Output of a DFT surrogate for real and hypothetical materials:

With ML-r2SCAN+rVV10, we obtain for the (001) AgTlTe surface (No. 62) an ionisation energy of 4.30 eV.
Calculations on the (100) Ga2SeS2 surface (No. 62) with ML-r²SCAN yield an ionisation energy of 6.24 eV.
Calculations on the (010) Mg4Mn3O10 surface (No. 64) with ML-r²SCAN yield an ionisation energy of 5.98 eV.
With ML-r²SCAN, we obtain for the (001) Ca2TiO4 surface (No. 12) an ionisation energy of 5.48 eV.
With ML-r2SCAN+U, we obtain for the (10-14) surface of Ni2Pd3O8 (R-3m) an ionisation energy of 6.24 eV.
Calculations on the (0001) YSbO3 surface (No. 182) with ML-r2SCAN+rVV10 yield an ionisation energy of 5.51 eV.
Calculations on the (110) Nb2PNO8 surface (No. 33) with ML-r²SCAN yield an ionisation energy of 7.97 eV.
Calculations on a (01-12)-oriented surface of scandium carbodiimide (Sc2(CN2)3) (No. 167) with ML-r2SCAN+rVV10 yield an ionisation energy of 6.73 eV.
Calculations on the (-111) ordered Ga0.125Al0.875V3O9 surface (No. 2) with ML-r²SCAN yield an ionisation energy of 8.00 eV.
With ML-r²SCAN, we obtain for the (100) surface of YS2 (C2/m) an ionisation energy of 5.91 eV.
Calculations on the (100) LiSrP surface (No. 62) with ML-r²SCAN yield an ionisation energy of 2.16 eV.
With ML-r2SCAN+rVV10, we obtain for the (001) ordered Mg0.75Cd0.25Te surface (No. 121) an ionisation energy of 6.01 eV.
With ML-r²SCAN, we obtain for the (01-12) Li3YS3 surface (No. 148) an ionisation energy of 5.48 eV.
Calculations on the (100) K2SnTe5 surface (No. 140) with ML-r2SCAN+rVV10 yield an ionisation energy of 5.10 eV.
With ML-r2SCAN+U, we obtain for the (111) Zn3Ni13O16 surface (No. 229) an ionisation energy of 4.95 eV.
Calculations on the (001) CoTeSO5 surface (No. 60) with ML-r2SCAN+U yield an ionisation energy of 6.59 eV.
With ML-r²SCAN, we obtain for the (102) ordered Sb2Te1.5Se1.5 surface (No. 26) an ionisation energy of 5.21 eV.
Calculations on the (11-1) ZnIn2Se2S2 surface (No. 5) with ML-r2SCAN+rVV10 yield an ionisation energy of 6.23 eV.
With ML-r²SCAN, we obtain for the (100) HfCoBi surface (No. 216) an ionisation energy of 3.58 eV.
With ML-r²SCAN, we obtain for the (001) Cs3Be2ZnSb3 surface (No. 63) an ionisation energy of 1.58 eV.
Calculations on the (110) Ba4Ra2U3O15 surface (No. 15) with ML-r²SCAN yield an ionisation energy of 4.36 eV.
Calculations on the (110) surface of MgIn2GeP4 (Pbcn) with ML-r²SCAN yield an ionisation energy of 5.41 eV.
Calculations on the (0001) surface of MgSe (P-3c1) with ML-r²SCAN yield an ionisation energy of 6.11 eV.
With ML-r²SCAN, we obtain for the (0001) Na2MgS2 surface (No. 164) an ionisation energy of 3.32 eV.